1. NiCo2F4 [#139]: ML-hybrid DFT (HSE06) predicted VBM–CBM gap 3.54 eV
2. Fe0.51Ni0.27Ta0.17Zr0.05 metallic glass: ML-DFT (r2SCAN) (remark: a learned potential made the glass; the modulus is about 15% above a fully relaxed glass's) elastic modulus 138 GPa
3. LiPd (10-10)/TiO2 (110) [P42/mnm]: ML-r2SCAN+rVV10 (remark: this method failed a lab check) W_sep 1.47 J m-2
4. BeMoS4 [#187], N-on-S substitution (N_S): ML-r2SCAN+rVV10 with HSE06 band edges (remark: further charges may be stable) trap level E_t − E_v (-1/0) 0.52 eV
5. ScSbSe2 [R-3m], (0001) surface: ML-RPBE H adsorption energy (RPBE) 0.55 eV
6. Zr2AgSi [#139]: ML-DFT (r2SCAN) predicted VBM–CBM gap 0.00 eV
7. a-Sn0.46In0.39Zn0.15O1.66: ML-r2SCAN+rVV10 (remark: a learned potential made the glass) volumetric mass density 6.62 g cm⁻³
8. Sr3LaZrO6 [#1]: ML-DFT (r2SCAN) heat of formation -3.21 eV/atom